Estimates from a network trained on simulations for possibly hypothetical materials (not first-principles results):

ML-DFT-r2SCAN predicts that orthorhombic Sr<sub>3</sub>Y<sub>8</sub>AlSn<sub>24</sub> (Cmm2, #35) has a modulus of elasticity in shear of 32 GPa.
ML-r2SCAN+U gives triclinic FeTi<sub>16</sub>V<sub>7</sub>O<sub>40</sub> (P-1, #2) a modulus of elasticity in shear of 85 GPa.
ML-r2SCAN+rVV10 gives rhombohedral La₂CrSiO₇·3H₂O (R3, rhombohedral) a modulus of elasticity in shear of 30 GPa.
ML-DFT-r2SCAN predicts that hexagonal Ta<sub>4</sub>GaC<sub>3</sub> (P6<sub>3</sub>/mmc, #194) has a modulus of elasticity in shear of 161 GPa.
ML-DFT-r2SCAN predicts that gamma-brass Ag<sub>5</sub>Cd<sub>8</sub> has a modulus of elasticity in shear of 34 GPa.
ML-DFT-r2SCAN predicts that monoclinic BeIn<sub>2</sub>GeO<sub>6</sub> (C2, #5) has a modulus of elasticity in shear of 72 GPa.
ML-DFT-r2SCAN predicts that monoclinic La<sub>5</sub>NSe<sub>4</sub> (C2/m, #12) has a modulus of elasticity in shear of 39 GPa.
ML-DFT-r2SCAN predicts that Mo3Zn2C (P4132) has a modulus of elasticity in shear of 114 GPa.
ML-DFT-r2SCAN gives Hf8Ge4S3 (Immm) a modulus of elasticity in shear of 72 GPa.
ML-DFT-r2SCAN predicts that hexagonal Ni<sub>6</sub>TlGe<sub>5</sub> (P-62m, #189) has a modulus of elasticity in shear of 59 GPa.
ML-DFT-r2SCAN gives tetragonal Mn<sub>5</sub>Ni<sub>2</sub>O<sub>12</sub> (I4<sub>1</sub>/amd, #141) a modulus of elasticity in shear of 77 GPa.
ML-DFT-r2SCAN gives tetragonal Ti<sub>3</sub>RuPd<sub>2</sub> (P4/mmm, #123) a modulus of elasticity in shear of 54 GPa.
ML-DFT-r2SCAN gives trigonal Mg<sub>3</sub>PdCu<sub>2</sub> (P-3m1, #164) a modulus of elasticity in shear of 36 GPa.
ML-DFT-r2SCAN gives tetragonal Zn<sub>2</sub>HfZrN<sub>4</sub> (I4/m, #87) a modulus of elasticity in shear of 86 GPa.
ML-r2SCAN+U gives orthorhombic BaNiRuO<sub>4</sub> (Imma, #74) a modulus of elasticity in shear of 34 GPa.
ML-DFT-r2SCAN predicts that Sr2Mg3Sc2 (C2/m) has a modulus of elasticity in shear of 15 GPa.
ML-r2SCAN+U predicts that Ti3CoAg2O5 (P3m1) has a modulus of elasticity in shear of 55 GPa.
ML-DFT-r2SCAN predicts that Hf4PtSi5 (Cm) has a modulus of elasticity in shear of 80 GPa.
ML-DFT-r2SCAN predicts that orthorhombic Li<sub>4</sub>Al<sub>2</sub>Ga<sub>2</sub>Si<sub>3</sub>Ge (Pmn2<sub>1</sub>, #31) has a modulus of elasticity in shear of 53 GPa.
ML-r2SCAN+D4 gives triclinic YGaI<sub>2</sub>Br<sub>4</sub> (P-1, #2) a modulus of elasticity in shear of 4.5 GPa.
ML-DFT-r2SCAN predicts that Rh4Ca3Sn (I4/mmm) has a modulus of elasticity in shear of 45 GPa.
ML-r2SCAN+U+rVV10 predicts that rhombohedral Ba<sub>4</sub>SrZnW<sub>2</sub>O<sub>12</sub> (R-3, #148) has a modulus of elasticity in shear of 49 GPa.
ML-r2SCAN+rVV10 gives cubic ordered YbSb₀.₁₂₅P₀.₈₇₅ (F4̄3m, cubic) a modulus of elasticity in shear of 33 GPa.
ML-DFT-r2SCAN predicts that triclinic B<sub>2</sub>GeO<sub>5</sub> (P1, #1) has a modulus of elasticity in shear of 20 GPa.